Estimates, from a fitted model

ML-estimated energy gap [eV]:
Al0.98B0.02V4Se8 is 0.18
CdK3LaMnSe5 is 2.20
Cs2BCl4 is 5.58
W0.1Bi1.9Ga4O9 is 2.87
Li0.2Cu1.8ZnSnS4 is 1.47
Cs2GeS3 is 3.29
PbGeO4 is 2.26
NaCaF3 is 10.81